Predictions of a model fitted to DFT for known or invented materials.

Si(110) [Fd-3m] grown on InAs(110) [F-43m] was studied in ML-r2SCAN+rVV10 with HSE06 band edges, where its hole barrier from the film into the substrate equals 0.19 eV.
CdS(10-10) [P6<sub>3</sub>mc] grown on Pr<sub>2</sub>O<sub>3</sub>(100) [Ia-3] was studied in ML-r2SCAN+rVV10 with HSE06 band edges (remark: 4f levels left out), where its hole barrier from the film into the substrate equals 0.73 eV.
Within ML-r2SCAN+rVV10 with HSE06 band edges, AgAlTe<sub>2</sub>(110) [I-42d] grown on YCrO<sub>3</sub>(001) [Pnma] is found to have a hole barrier from the film into the substrate of 1.67 eV.
Within ML-r2SCAN+rVV10 with HSE06 band edges, Ag<sub>2</sub>GeO<sub>3</sub>(001) [P2<sub>1</sub>2<sub>1</sub>2<sub>1</sub>] grown on CuInO<sub>2</sub>(01-12) [R-3m] is found to have a hole barrier from the film into the substrate of -0.33 eV.